According to ML-r2SCAN, quasi-harmonic to first order, monoclinic Y2Al2Pb3 (space group C2/m) has a mean linear thermal expansion at 300 K by r2SCAN of 15.6 10⁻⁶/K.
At the ML model of the bands' velocities (r2SCAN, with PBEsol's spin-orbit correction) level, cubic BaPtIn6 (space group Im-3m) shows a plasma energy in r2SCAN of 4.33 eV.
According to ML-r2SCAN, a (001)-oriented surface of tetragonal HoPt8 (space group I4/mmm) has a work function of 5.36 eV.
At the ML-HSE06+SOC level, Al0.625Ga0.375As0.0625Sb0.9375/GaSb (substrate: AlP0.125Sb0.875(110)) (remark: this method failed a lab check) shows a hole barrier from the first layer into the second of -0.32 eV.
According to ML-r2SCAN+rVV10 with HSE06 band edges, a magnesium vacancy in tetragonal MgZnSn2As4 (space group I-4) (in the growth that favours it most) (remark: further charges may be stable) has a formation energy with Fermi level in mid gap of 1.80 eV.
At the ML-BEEF-vdW, on RPBE's structures level, the (111) surface of Ba2Ge3 (space group Cmcm) shows an adsorption energy of N by BEEF-vdW of -0.03 eV.
According to ML-r2SCAN with hybrid band edges, a-Mg2Y2O5 in contact with ML MoTe2 (remark: a learned potential made the glass; this method failed a lab check) has an electron barrier of 2.73 eV.
According to ML-r2SCAN, amorphous Al28Sn26Zn25Mo21 oxide (remark: a learned potential made the glass) has a static dielectric constant of 12.8.
At the ML-r2SCAN level, a (201)-oriented surface of monoclinic La3N4H3 (space group P2/m) (from the bulk band edges) shows an ionization potential of 3.23 eV.
According to ML-HSE06, a substitutional oxygen impurity at the phosphorus site in rhombohedral InGaP2 (space group R3m) (remark: further charges may be stable) has a transition level above valence band (0/-1) of 1.28 eV.
At the ML-HSEsol level, trigonal CaCdIn(OH)S3 (space group P-3m1) shows an estimated band gap of 2.18 eV.
At the ML-HSE06 level, tetragonal Cs2LiYCl6 (space group I4/m) shows a formation energy of -2.36 eV/atom.
At the ML-r2SCAN+rVV10 level, amorphous Te0.48B0.29Ti0.23O1.86 (remark: a learned potential made the glass) shows a Young's modulus of 53 GPa.
At the ML-HSE06 level, a (100)-oriented surface of monoclinic Sr2VF7 (space group P21/c) (from the bulk band edges) shows an ionization potential of 6.76 eV.
According to ML-r2SCAN, a (001)-oriented surface of orthorhombic CO2 (space group Pmmn) has an ionization potential of 8.96 eV.
According to ML-r2SCAN+rVV10, K-terminated KMgF3 (001) (cubic perovskite structure) with a CuZn (110) overlayer (remark: this method failed a lab check) has a work of separation of 0.28 J/m².
According to ML-r2SCAN, a neutral B vacancy in CaRh2B2 (space group Fddd) (B-rich) has a formation energy of 1.90 eV.
According to an ML model of a dielectric-dependent hybrid+SOC, CaSnO3/Ba0.5Sr0.5Hf0.25Ti0.75O3 (substrate: PrScO3(001)) (remark: this method failed a lab check) has a hole barrier from the first layer into the second of -0.87 eV.
At the ML-r2SCAN level, the amorphous SiO2/HfO2 interface modified by an oxide layer of 75 at.% Nb and 25 at.% Y on a cation basis (remark: a learned potential made the glass; this method failed a lab check; the HfO2 is largely crystalline) shows a threshold shift of -0.183 V.
According to ML-HSE06+SOC, AlxGa1−xN (x = 0.3125)/In0.25Al0.125Ga0.625N (substrate: GaN(10−10)) (remark: this method failed a lab check) has a hole barrier from the first layer into the second of -0.32 eV.
At the ML-r2SCAN+rVV10 with HSE06 band edges level, the LuIr2 (110)/MgB9N (0001) interface (remark: this method failed a lab check) shows an electron barrier of 1.09 eV.
At the ML-r2SCAN level, hexagonal Sr5Mn5Sn (space group P-6m2) shows a plasma frequency of 1.59 eV.
At the ML-HSE06 level, Ba2HgZrSe5 (space group Cmc21) shows an estimated band gap of 1.26 eV.
At the ML-r2SCAN+rVV10 level, tetragonal BaSrCuRuC (space group P4/mmm) shows an estimated band gap of 0.00 eV.
According to ML-r2SCAN, hexagonal HoAl2 (space group P6/mmm) has a resistivity at 300 K of 19.9 μΩ cm.
At the ML-r2SCAN on a learned potential's paths level, diffusion of interstitial silicon in monoclinic YFeRhSi2 (space group C2/m) (path: the easiest) shows a migration barrier of 1.17 eV.
According to ML-r2SCAN, rhombohedral Ba2Cu3RhF12 (space group R-3m) has an estimated band gap of 0.00 eV.
According to ML-r2SCAN+rVV10 with HSE06 band edges, the FeNi3 (110)/Mg3BN3 (10-10) interface (remark: this method failed a lab check) has an electron barrier of 0.93 eV.
According to ML-r2SCAN, Er2Ag3H9Se3O15 (space group P32) has a hole mass of 11.8 m_e.
At the ML-r2SCAN+rVV10 level, a (111)-oriented surface of monoclinic RbKAs2S4 (space group C2) shows an ionization potential of 4.78 eV.
At the ML-r2SCAN+rVV10 level, CdAl4As4S (space group Cm) shows a bulk modulus of 73 GPa.
According to ML-r2SCAN, Fe and La on each other's sites in La4FeAl3O12 (space group R-3c) (charge: 0) has an energy to exchange two nearby atoms of 4.66 eV.